{"formula": "LaNbNi2Sn2", "sg": "Pmn21", "xc": "ML-r2SCAN", "hole mass [m_e]": 1.24}